Neural-network predictions for real and hypothetical materials

formula & method & remark & electron barrier [eV] \\
\hline
monolayer ZrSe3 in contact with AuAl2(111) & ML-r²SCAN+rVV10 with HSE06 band edges & this method failed a lab check & 0.28 \\
monolayer GaS in contact with Ru(10-10) & ML-r²SCAN+rVV10 with HSE06 band edges & this method failed a lab check & 0.90 \\
monolayer BiOCl in contact with Ir(111) & ML-r²SCAN+rVV10 with HSE06 band edges & this method failed a lab check & 0.27 \\
monolayer antimonene in contact with Mo(111) & ML-r²SCAN+rVV10 with HSE06 band edges & this method failed a lab check & 1.03 \\
monolayer PdSe2 in contact with HfN(100) & ML-r²SCAN+rVV10 with HSE06 band edges & this method failed a lab check & 1.00 \\
monolayer PtSe2 in contact with PdBi2 & ML-r²SCAN+rVV10 with HSE06 band edges & this method failed a lab check & 0.56 \\
monolayer arsenene in contact with Au(110) & ML-r²SCAN+rVV10 with HSE06 band edges & this method failed a lab check & 0.65 \\
monolayer SnSe2 in contact with Co(10-10) & ML-r²SCAN+rVV10 with HSE06 band edges & this method failed a lab check & 0.33 \\
monolayer SnO in contact with ZrSiSe & ML-r²SCAN+rVV10 with HSE06 band edges & this method failed a lab check & 2.33 \\
monolayer TiS3 in contact with NbC(100) & ML-r²SCAN+rVV10 with HSE06 band edges & this method failed a lab check & 0.11 \\
monolayer GeS in contact with TaN(110) & ML-r²SCAN+rVV10 with HSE06 band edges & this method failed a lab check & 1.22 \\
monolayer SnSe on Au(100) & ML-r²SCAN+rVV10 with HSE06 band edges & this method failed a lab check & 0.85 \\
monolayer α-In2Se3 (octahedral In down) on Co(10-10) & ML-r²SCAN+rVV10 with HSE06 band edges & this method failed a lab check & -0.16 \\
monolayer PdSe2 in contact with Fe(110) & ML-r²SCAN+rVV10 with HSE06 band edges & this method failed a lab check & 1.09 \\
monolayer MoTe2 in contact with Sb(01-12) & ML-r²SCAN+rVV10 with HSE06 band edges & this method failed a lab check & 0.53 \\
monolayer WSi2N4 in contact with Mg(10-10) & ML-r²SCAN+rVV10 with HSE06 band edges & this method failed a lab check & 0.44 \\